Estimated by a model fitted to DFT

| Formula | Method | Remark | Work of separation [J/m^2] |
|---|---|---|---|
| LaCuO2(01-12) on top of CsCuO(110) | ML-estimated r2SCAN+rVV10 | - | 0.6 |
| Bi2Ru2O7(110) on top of ScB12(110) | ML-estimated r2SCAN+rVV10 | - | 3.6 |
| Nb3B2(100) on top of TbPO4(100) | ML-estimated r2SCAN+rVV10 | this method failed a lab check: work of separation | 1.8 |
| CaWO4(001) covered by La(111) | ML-estimated r2SCAN+rVV10 | this method failed a lab check: a work of adhesion's change between two substrates | 1.2 |
| Mo2N(001) on top of LiI(100) | ML-estimated r2SCAN+rVV10 | this method failed a lab check: work of separation | 0.7 |
| Fm-3m Pt(100) on R-3m NaLuS2(0001) | ML-estimated r2SCAN+rVV10 | this method failed a lab check: work of separation | 0.7 |
| Os(0001) on top of Tm(0001) | ML-estimated r2SCAN+rVV10 | - | 4.4 |
| Ti5Al2C3(0001) on top of CaAgP(10-10) | ML-estimated r2SCAN+rVV10 | this method failed a lab check: work of separation | 3.3 |
| LaPb3(111) on top of Co2FeAl(111) | ML-estimated r2SCAN+rVV10 | - | 2.5 |
| Fm-3m CoSi2(111) on Fm-3m KF(100) | ML-estimated r2SCAN+rVV10 | this method failed a lab check: work of separation | 0.4 |
| CoSn(10-10) on top of MnTe(0001) | ML-estimated r2SCAN+rVV10 | this method failed a lab check: work of separation | 1.3 |
| YMg(100) on top of LaZn(110) | ML-estimated r2SCAN+rVV10 | - | 1.9 |
| TiAl(101) on MoO2(010) (tugarinovite structure) | ML-estimated r2SCAN+rVV10 | this method has passed no lab check, and failed one on pairs that react | 3.6 |
| NbPd3(001) on top of Sr2NI(11-20) | ML-estimated r2SCAN+rVV10 | this method failed a lab check: work of separation | 1.8 |
| P4/mmm MnGa(001) on P-4m2 InGaP2(100) [zincblende (110)] | ML-estimated r2SCAN+rVV10 | this method failed a lab check: work of separation | 2.4 |
| Pt2Si3(0001) on top of AlB2(10-12) | ML-estimated r2SCAN+rVV10 | - | 2.6 |
| Pa(110) on top of RuB2(001) | ML-estimated r2SCAN+rVV10 | - | 5.4 |
| I4/m Ti5Se4(110) on P63/mmc Mg(10-10) | ML-estimated r2SCAN+rVV10 | - | 0.9 |
| Ir2Si(010) on top of Cu(110) | ML-estimated r2SCAN+rVV10 | - | 3.7 |
| Cu3Au(111) on TiO2(001) (brookite structure) | ML-estimated r2SCAN+rVV10 | this method failed a lab check: a work of adhesion's change between two substrates | 1 |
| BaMoO3(100) on top of LaH2(111) | ML-estimated r2SCAN+rVV10 | - | 2.1 |
| Sc5Ge3(10-10) on top of Ta2Si(101) | ML-estimated r2SCAN+rVV10 | - | 3.8 |
| P6/mmm SrAg5(10-10) on Pnma BeAl2O4(100) | ML-estimated r2SCAN+rVV10 | this method failed a lab check: work of separation | 2.6 |
| WB(001) on top of NbIr3(110) | ML-estimated r2SCAN+rVV10 | - | 5.4 |
| LaZn5(0001) on top of hexagonal Co(0001) | ML-estimated r2SCAN+rVV10 | - | 3.2 |
| Ru5Si3(110) on top of CuAlSe2(110) | ML-estimated r2SCAN+rVV10 | this method failed a lab check: work of separation | 2.2 |
| TiN(001) covered by Al3Sc(111) | ML-estimated r2SCAN+rVV10 | this method has passed no lab check, and failed one on pairs that react | 1.7 |
| NiAs(10-10) on top of AlAs(110) | ML-estimated r2SCAN+rVV10 | this method failed a lab check: work of separation | 0.9 |
| SrTiO3(110) on top of CdTe(110) | ML-estimated r2SCAN+rVV10 | - | 0.4 |
| WO2(111) covered by Fe(110) | ML-estimated r2SCAN+rVV10 | this method has passed no lab check, and failed one on pairs that react | 2.6 |
| Li(110) on top of hexagonal C(0001) | ML-estimated r2SCAN+rVV10 | - | 0.8 |
| P21/m ZrTe3(10-1) on Fm-3m HgPo(110) | ML-estimated r2SCAN+rVV10 | - | 0.7 |